Si0.4375Ge0.5625/Si0.71875Ge0.28125 on Si0.25Ge0.75(001)
functional: ML-HSE06 with spin–orbit coupling
remark: this method failed a lab check
CBM of Si0.71875Ge0.28125 relative to Si0.4375Ge0.5625: -0.3 eV

InP0.0625As0.9375/Ga0.5In0.5As, strained to GaAs (001)
functional: ML-HSE06 with spin–orbit coupling
remark: this method failed a lab check
CBM of In0.5Ga0.5As relative to InAs0.9375P0.0625: 0.2 eV

In0.875Al0.125As/Al0.6875Ga0.3125As0.3125Sb0.6875 on In0.8125Ga0.1875As(110)
functional: ML-HSE06 with spin–orbit coupling
remark: this method failed a lab check
CBM of Al0.6875Ga0.3125As0.3125Sb0.6875 relative to In0.875Al0.125As: 1.1 eV

Cd0.625Hg0.375Te/Hg0.375Cd0.625S0.3125Te0.6875, strained to Hg0.25Mg0.75Te (001)
functional: ML-HSE06 with spin–orbit coupling
remark: this method failed a lab check
CBM of Hg0.375Cd0.625S0.3125Te0.6875 relative to Hg0.375Cd0.625Te: -0.2 eV